Estimates, from a fitted model

Table. ML-estimated lattice contribution to the thermal conductivity [W/(m K)].
FeIn2Te (space group No. 204) = 1.40
GeScSe3 = 2.93
EuAgAs2 = 1.47
RuGe0.05Sb2Te0.95 = 1.56
ZrAuAl = 8.7
CuIn0.88Al0.12Te2 = 3.75
CoSi0.9Ge0.1 = 6.8
Na3SiP7 (space group No. 11) = 1.78